Estimates for ideal, clean interfaces

cubic KH(100) deposited on rhombohedral RbHoS<sub>2</sub>(11-20)
functional: estimated r2SCAN+rVV10
work of separation: 0.38 J m-2

orthorhombic TiGe<sub>2</sub>(010) deposited on cubic RuAl(111)
functional: estimated r2SCAN+rVV10
work of separation: 4.76 J m-2

cubic HoS(100) deposited on rhombohedral Pd<sub>20</sub>Te<sub>7</sub>(01-12)
functional: estimated r2SCAN+rVV10
work of separation: 1.88 J m-2

Fm-3m Pt(111) on Pnma YAlO3(110)
functional: estimated r2SCAN+rVV10
remark: this method failed a lab check: work of separation
work of separation: 1.28 J m-2

cubic Ag(110) deposited on cubic NdTe(100)
functional: estimated r2SCAN+rVV10
work of separation: 1.17 J m-2

I-42m V3S(110) on P21/c Pt5Se4(001)
functional: estimated r2SCAN+rVV10
work of separation: 2.24 J m-2

Fm-3m Ni(100) on R3m RbIO3(11-20)
functional: estimated r2SCAN+rVV10
remark: this method failed a lab check: work of separation
work of separation: 1.88 J m-2

P63/mmc Co(10-11) on Pm-3m CsAu(110)
functional: estimated r2SCAN+rVV10
remark: this method failed a lab check: work of separation
work of separation: 1.29 J m-2

Ca(001)/rock salt-structured KCl(001)
functional: estimated r2SCAN+rVV10
remark: this method failed a lab check: a work of adhesion's change between two substrates
work of separation: 0.22 J m-2

Im-3m Na(100) on Fm-3m HfC(100)
functional: estimated r2SCAN+rVV10
work of separation: 0.85 J m-2

Co(0001) on B-ended ReB2(0001) (rhenium diboride structure)
functional: estimated r2SCAN+rVV10
remark: this method has passed no lab check, and failed one on pairs that react
work of separation: 4.12 J m-2

rhombohedral SrZrN<sub>2</sub>(10-14) deposited on rhombohedral Ge<sub>4</sub>As<sub>2</sub>Te<sub>7</sub>(0001)
functional: estimated r2SCAN+rVV10
work of separation: 0.66 J m-2

Mo(110)/rutile-structured MgF<sub>2</sub>(101)
functional: estimated r2SCAN+rVV10
remark: this method failed a lab check: a work of adhesion's change between two substrates
work of separation: 0.85 J m-2

cubic LaS(100) deposited on tetragonal HfO<sub>2</sub>(001)
functional: estimated r2SCAN+rVV10
remark: this method failed a lab check: work of separation
work of separation: 1.13 J m-2

orthorhombic CaAg(010) deposited on orthorhombic AgCu<sub>2</sub>PS<sub>4</sub>(010)
functional: estimated r2SCAN+rVV10
remark: this method failed a lab check: work of separation
work of separation: 1.73 J m-2

cubic PdSb<sub>2</sub>(111) deposited on hexagonal ZrNi<sub>3</sub>(0001)
functional: estimated r2SCAN+rVV10
work of separation: 3.03 J m-2

tetragonal Y<sub>2</sub>BiO<sub>2</sub>(101) deposited on orthorhombic NbB(111)
functional: estimated r2SCAN+rVV10
work of separation: 1.88 J m-2

tetragonal Y<sub>2</sub>BiO<sub>2</sub>(001) deposited on tetragonal Ca<sub>2</sub>ZnN<sub>2</sub>(001)
functional: estimated r2SCAN+rVV10
remark: this method failed a lab check: work of separation
work of separation: 1.2 J m-2

I4/m Ti5Se4(100) on P63/mmc Zr(10-11)
functional: estimated r2SCAN+rVV10
work of separation: 1.96 J m-2

Cr(110)/antifluorite-structured Na<sub>2</sub>O(110)
functional: estimated r2SCAN+rVV10
remark: this method failed a lab check: a work of adhesion's change between two substrates
work of separation: 1.54 J m-2

P63/mmc PtSb(10-10) on P41212 Ti5Si4(001)
functional: estimated r2SCAN+rVV10
work of separation: 2.73 J m-2

cubic Au(111) deposited on cubic YZn(110)
functional: estimated r2SCAN+rVV10
work of separation: 2.97 J m-2

tetragonal InGaP<sub>2</sub>(001) [zincblende (100)] deposited on cubic LiBr(110)
functional: estimated r2SCAN+rVV10
work of separation: 0.38 J m-2

I41/amd Mo2N(001) on P212121 BeO2H2(011)
functional: estimated r2SCAN+rVV10
remark: this method failed a lab check: work of separation
work of separation: 0.95 J m-2

hexagonal Os(10-11) deposited on orthorhombic Ni<sub>2</sub>Si(100)
functional: estimated r2SCAN+rVV10
work of separation: 4.74 J m-2

Ba(110)/anti-anatase-structured Mo<sub>2</sub>N(101)
functional: estimated r2SCAN+rVV10
remark: this method has passed no lab check, and failed one on pairs that react
work of separation: 2.37 J m-2

cubic HfN(100) deposited on tetragonal LaOF(001)
functional: estimated r2SCAN+rVV10
remark: this method failed a lab check: work of separation
work of separation: 1.54 J m-2

Fm-3m Yb(111) on C2/m Ni3Sn4(001)
functional: estimated r2SCAN+rVV10
work of separation: 2.18 J m-2

cubic Rh(100) deposited on cubic Th(100)
functional: estimated r2SCAN+rVV10
work of separation: 4.98 J m-2

V(110) on RuO2(100) (rutile structure)
functional: estimated r2SCAN+rVV10
remark: this method has passed no lab check, and failed one on pairs that react
work of separation: 5.92 J m-2

tetragonal In(101) deposited on rhombohedral CrGeTe<sub>3</sub>(0001)
functional: estimated r2SCAN+rVV10
remark: this method failed a lab check: work of separation
work of separation: 0.39 J m-2

cubic MgPd(100) deposited on cubic Ag<sub>2</sub>O(110)
functional: estimated r2SCAN+rVV10
remark: this method failed a lab check: work of separation
work of separation: 3.91 J m-2